Machine-learning estimates (not calculations):

Calculations on In0.25Al0.75N/In0.0625Al0.3125Ga0.625N on GaN(0001) with ML-HSE06+SOC (remark: this method failed a lab check) yield a VBO (In0.25Al0.75N relative to In0.0625Al0.3125Ga0.625N) of -0.04 eV. With ML-HSE06+SOC, we obtain for In0.1875Ga0.8125N/Mg0.3125Zn0.6875O on Al0.1875Ga0.8125N(10−10) (remark: this method failed a lab check) a VBO (In0.1875Ga0.8125N relative to Mg0.3125Zn0.6875O) of 0.42 eV.